Machine-learning estimates, not calculations

{"formula": "film of TiSi2(010) (Fddd) on Ga(111)", "xc": "surrogate r2SCAN+rVV10", "work of separation [J/m²]": 2.14}
{"formula": "film of Zr5Si3(0001) on Ta4AlC3(0001)", "xc": "surrogate r2SCAN+rVV10", "work of separation [J/m²]": 4.31}
{"formula": "film of YVO4(100) on TlBiS2(0001)", "xc": "surrogate r2SCAN+rVV10", "work of separation [J/m²]": 0.3}
{"formula": "film of TmMg(100) on Pb2OClF(010)", "xc": "surrogate r2SCAN+rVV10", "remark": "this method failed a lab check: work of separation", "work of separation [J/m²]": 1.75}
{"formula": "film of Sc2C(10-10) on BaGeO3(001)", "xc": "surrogate r2SCAN+rVV10", "remark": "this method failed a lab check: work of separation", "work of separation [J/m²]": 1.56}
{"formula": "Pb(001) on Ta3N5(011) (pseudobrookite structure)", "xc": "surrogate r2SCAN+rVV10", "remark": "this method failed its lab check", "work of separation [J/m²]": 0.71}
{"formula": "film of NdGa2(0001) on TiC(100)", "xc": "surrogate r2SCAN+rVV10", "work of separation [J/m²]": 2.28}
{"formula": "film of KYS2(10-14) on CsAu(110)", "xc": "surrogate r2SCAN+rVV10", "work of separation [J/m²]": 0.47}
{"formula": "Cd(0001)/C-terminated WC(0001) interface", "xc": "surrogate r2SCAN+rVV10", "remark": "this method has passed no lab check, and failed one on pairs that react", "work of separation [J/m²]": 2.03}
{"formula": "RuAl(110)/BaF2(111) interface", "xc": "surrogate r2SCAN+rVV10", "remark": "this method failed a lab check: a work of adhesion's change between two substrates", "work of separation [J/m²]": 0.57}
{"formula": "Cmcm ScSi(001) on P21 HfZrO4(001) [ferroelectric hafnia (100)]", "xc": "surrogate r2SCAN+rVV10", "remark": "this method failed a lab check: work of separation", "work of separation [J/m²]": 1.47}
{"formula": "Cmcm NbB(001) on P4/mmm MnPd(101)", "xc": "surrogate r2SCAN+rVV10", "work of separation [J/m²]": 3.69}
{"formula": "film of YIr2(100) on Pd3Sn(100)", "xc": "surrogate r2SCAN+rVV10", "work of separation [J/m²]": 3.44}
{"formula": "film of Ta2C(01-11) on Gd2BiO2(001)", "xc": "surrogate r2SCAN+rVV10", "work of separation [J/m²]": 2.67}
{"formula": "Cmcm ZrGe2(001) on P-43m Cu3NbS4(100)", "xc": "surrogate r2SCAN+rVV10", "remark": "this method failed a lab check: work of separation", "work of separation [J/m²]": 1.29}
{"formula": "film of Sn(101) on CuInSe2(101)", "xc": "surrogate r2SCAN+rVV10", "remark": "this method failed a lab check: work of separation", "work of separation [J/m²]": 0.73}